Estimates from a network trained on simulations.

At the ML-r²SCAN shifted to the HSE06 gap level, RuLa2Ba4SbO12 in C2/m, #12 shows a refractive index at 589 nm of 2.16.
According to ML-r²SCAN shifted to the HSE06 gap, IrGeS in P21, #4 has a refractive index at 589 nm of 4.51.